| crystal | symmetry | method | G-modulus [GPa] |
|---|---|---|---|
| Zn4Fe2IrPd9Pt8 | I-4m2 | ML-r²SCAN | 70 |